Compound, Symmetry, Functional, mh* [m_e]
CaSc4Cu5O12, P4/m, ML-r²SCAN, 2.07
TiFeNi3AgO7, P2_12_12_1, ML-r2SCAN+U, 4.3
Ba2BiV2O7(PO4), P2_1/c, ML-r²SCAN, 7.1
CsGeF5, P6_3/mmc, ML-r²SCAN, 16.9
Rb2K2HgAs2, P-4m2, ML-r2SCAN+rVV10, 2.27
Ga2WN4, Cc, ML-r²SCAN, 1.83
NaLiICl, Cmcm, ML-r2SCAN+rVV10, 1.60
Gd4OsBr4, C2/c, ML-r2SCAN+rVV10, 2.06
Tl14BiSb7Br42Cl3, Pm, ML-r2SCAN+rVV10, 3.4
CaZnAs2O7, P2_1/c, ML-r²SCAN, 6.8
MgTiF6, R-3, ML-r²SCAN, 9.0
CuAlBr4, Pna2_1, ML-r2SCAN+rVV10, 9.2
Na2YPuO6, Fm-3m, ML-r²SCAN, 2.67
MgGa2AsO6, C2/c, ML-r2SCAN+U, 6.3
InSb3O6, R-3, ML-r2SCAN+rVV10, 2.25
Ba8Sr5Lu6S22, R32, ML-r2SCAN+rVV10, 1.35
Y3LuSc3BiO12, P-1, ML-r²SCAN, 3.14
HoGdO2Br2, P4mm, ML-r2SCAN+rVV10, 1.52
CsKAgP, I4/m, ML-r2SCAN+rVV10, 2.72
NbCo8Sb3O18, P-3c1, ML-r2SCAN+U, 10.4
CsK3Tl2Cl6, C2/m, ML-r2SCAN+rVV10, 5.9
Na7Li28PrH38, R-3m, ML-r²SCAN, 1.42
Y4ZnGe5S9, R-3m, ML-HSE, 0.41
GeWO4, P2_13, ML-r²SCAN, 9.5